Estimated by a model fitted to DFT

According to ML-HSE06, the Mn_Hf-Ta_Hf complex in monoclinic HfO2 (P21/c) (remark: shallow levels aren't counted) has a (+1/0) level measured from the valence band maximum of 1.63 eV.